A fitted model's guesses for possibly hypothetical materials (not simulated directly).

The (101̄4) face of RbH₃Cl₄ (space group R3̄c, rhombohedral) (from the bulk band edges) was studied in ML-HSE06, where its IP equals 8.2 eV.
The (101̄1) face of Rb₃Er(PO₄)₂ (space group P3̄m1, trigonal) (from the bulk band edges) was studied in ML-HSE06 (remark: 4f levels left out), where its IP equals 5.9 eV.
The (1 1 0) face of BaTiSi₂O₇ (space group P4bm, tetragonal) (from the bulk band edges) was studied in ML-HSE06, where its IP equals 7.9 eV.
Within ML-r²SCAN+rVV10, the (1 0 1̄) face of W₉Se₆S₁₁ (space group C2/m, monoclinic) (from the bulk band edges) is found to have an IP of 5.2 eV.